Machine-learning estimates, not calculations

Task: estimate the ML-predicted HSE06 result for the Sc_Al-F_i complex in θ-Al2O3 (remark: shallow levels aren't counted).
Answer: thermodynamic charge transition level (0/-1) from the valence band 1.44 eV